Properties predicted by machine learning for real and hypothetical materials (not simulated directly):

| crystal | method | remark | Φm,eff [eV] |
|---|---|---|---|
| largely disordered Tc3Ta on top of amorphous Al2O3, with 4.5 interfacial O atoms per nm² | ML-r²SCAN | a learned potential made the glass; this method failed a lab check | 4.6 |
| Pb3Mg on top of amorphous ZrO2 | ML-r²SCAN | a learned potential made the glass; this method failed a lab check | 3.7 |
| crystalline W3Zr on amorphous ZrO2 with 4.5 O/nm² between them | ML-r²SCAN | a learned potential made the glass; this method failed a lab check | 3.9 |
| TlV on amorphous HfSiO4 | ML-r²SCAN | a learned potential made the glass; this method failed a lab check | 4.1 |
| V3Os on amorphous HfO2 | ML-r²SCAN | a learned potential made the glass; this method failed a lab check | 3.9 |
| crystalline Tc3Ta on amorphous HfO2 with 7 O/nm² between them | ML-r²SCAN | a learned potential made the glass; this method failed a lab check | 4.6 |
| Si3Pt on top of amorphous HfO2 | ML-r²SCAN | a learned potential made the glass; this method failed a lab check | 3.7 |
| ReRu on top of amorphous Al2O3, with 4.5 interfacial O atoms per nm² | ML-r²SCAN | a learned potential made the glass; this method failed a lab check | 5.1 |
| HfSi on top of amorphous HfO2, with 4.5 interfacial O atoms per nm² | ML-r²SCAN | a learned potential made the glass; this method failed a lab check | 3.9 |
| crystalline Al3Ta on amorphous ZrO2 | ML-r²SCAN | a learned potential made the glass; this method failed a lab check | 3.7 |
| Ta3Ti on top of amorphous HfO2 | ML-r²SCAN | a learned potential made the glass; this method failed a lab check | 3.7 |
| crystalline AlZrC2 on top of amorphous HfO2 | ML-r²SCAN | a learned potential made the glass; this method failed a lab check | 3.5 |
| IrNi on top of amorphous HfO2 | ML-r²SCAN | a learned potential made the glass; this method failed a lab check | 4.6 |
| crystalline AlW on top of amorphous HfO2, with 2 interfacial O atoms per nm² | ML-r²SCAN | a learned potential made the glass; this method failed a lab check | 3.8 |
| crystalline Pd3Tc on top of amorphous ZrO2 | ML-r²SCAN | a learned potential made the glass; this method failed a lab check | 4.6 |
| BePd on top of amorphous ZrO2 | ML-r²SCAN | a learned potential made the glass; this method failed a lab check | 4.0 |
| crystalline CrC on top of amorphous Al2O3 | ML-r²SCAN | a learned potential made the glass; this method failed a lab check | 4.4 |
| crystalline PtNiN2 on amorphous ZrO2 | ML-r²SCAN | a learned potential made the glass; this method failed a lab check | 4.5 |
| largely disordered TiZr on top of amorphous ZrO2, with 2 interfacial O atoms per nm² | ML-r²SCAN | a learned potential made the glass; this method failed a lab check | 3.5 |
| crystalline Ba3TaN4 on top of amorphous HfSiO4 | ML-r²SCAN | a learned potential made the glass; this method failed a lab check | 3.8 |
| TlPt on top of amorphous Al2O3 | ML-r²SCAN | a learned potential made the glass; this method failed a lab check | 4.1 |
| largely disordered LaHf on top of amorphous HfO2 | ML-r²SCAN | a learned potential made the glass; this method failed a lab check | 3.3 |
| crystalline Hf3AlN4 on amorphous Al2O3 | ML-r²SCAN | a learned potential made the glass; this method failed a lab check | 4.5 |
| crystalline MoPd on top of amorphous HfO2, with 2 interfacial O atoms per nm² | ML-r²SCAN | a learned potential made the glass; this method failed a lab check | 4.6 |